Machine-learning estimates, not calculations

- m-HfO2, Ag on Hf's site next to interstitial F: surrogate HSE06 reaction energy gain for Ag_Hf(-3) + F_i(-1) → Ag_Hf–F_i(-4) -0.09 eV
- Al2O3 (C2/m), Sn migration by the interstitial mechanism, θ-phase, charge +2: ML-predicted r2SCAN migration barrier 1.3 eV
- Hf0.5Zr0.5O2 in hafnia's polar orthorhombic form, with Hf and Zr in alternate (001) planes, N substituting for O directly beside the Na_Zr substitutional defect: ML-HSE06 (remark: shallow levels aren't counted) location of ε(-1/-2) above the valence band edge 2.52 eV
- monoclinic ZrO2 (P21/c), one K atom in an interstitial position and substitutional Cl on the O site on neighbouring sites: ML-estimated HSE06 complex binding energy for total charge +2 0.01 eV
- SiC (P63mc), mobile interstitial O, q = +2, 4H: estimated r2SCAN kinetic barrier to long-range diffusion 2.86 eV
- Si (Fd-3m), C_Si bound to a nearest-neighbour Si vacancy with charge -2, diamond-cubic: ML-estimated r2SCAN migration enthalpy 2.55 eV